Estimated by a model fitted to DFT

wurtzite BeO, silicon–fluorine complex (Si_Be–F_i) | ML-predicted HSE06 (remark: shallow levels aren't counted) | (3-/-) level relative to the valence band maximum 8.72 eV
monoclinic Ga2O3, beryllium–lutetium complex (Be_Ga–Lu_Ga) | ML-estimated HSE06 | binding energy of the complex (neutral pair from neutral constituents, > 0 is attractive) 0.24 eV